Estimates from a network trained on simulations (not simulated directly):

| crystal | space group | method | largest longitudinal d [pC/N] |
|---|---|---|---|
| AlGa7Te12 | Cc | ML-r²SCAN+rVV10 and r²SCAN | 2.8 |
| TiCa3O8 | Cc, No. 9 | ML-r²SCAN+U and HSE06 | 5.7 |
| CaMg2BiP | P3m1, No. 156 | ML-r²SCAN+rVV10 and r²SCAN | 1.4 |
| Sr2InAl3O8 | P21, No. 4 | ML-r²SCAN+U and HSE06 | 7.3 |
| Cd2Mn2SiO7 | P21 | ML-r2SCAN | 5.3 |
| Cu2YAlSe3Si | P1, No. 1 | ML-r2SCAN | 5.7 |
| InAl2Sb3 | Cc | ML-r²SCAN+rVV10 and r²SCAN | 1.3 |
| La2Sr2GeO7 | P-421m, No. 113 | ML-r2SCAN | 2.5 |
| Ba5Tl4Te4S7 | Imm2 | ML-r²SCAN+rVV10 and r²SCAN | 11.4 |
| Li6LaAs3 | P63mc | ML-r²SCAN+rVV10 and r²SCAN | 5.2 |
| Ga2GeS | P-4m2, No. 115 | ML-r2SCAN | 5.4 |
| ScIn(AsO4)2 | I-4m2 | ML-r2SCAN | 1.3 |
| Ti2O2(SO4) | P21212 | ML-r²SCAN+rVV10 and r²SCAN | 3.4 |
| CuFeGaO4 | P21 | ML-r²SCAN+U and HSE06 | 1.5 |
| ZnNiP2O7 | C2 | ML-PBEsol+U | 6.6 |
| Mg3BeSe4 | P-43m, No. 215 | ML-r²SCAN+rVV10 and r²SCAN | 3.1 |
| SnSeTe | P213, No. 198 | ML-r2SCAN | 8.6 |
| TeS2 | P21 | ML-r²SCAN+rVV10 and r²SCAN | 70.5 |
| Ca4Nb6O19 | I23 | ML-r2SCAN | 27.1 |
| ordered Mg0.25Zn0.75S | P-43m, No. 215 | ML-r2SCAN | 2.2 |
| NdAl3(ScO3)4 | R32, No. 155 | ML-r2SCAN | 3.7 |
| Cu6VNbS8 | P-4m2, No. 115 | ML-r2SCAN | 3.0 |
| CoGa2S4 | I-4 | ML-r²SCAN and PBEsol+U | 1.0 |
| lithium aluminum diselenide | I-42d, No. 122 | ML-r2SCAN | 3.0 |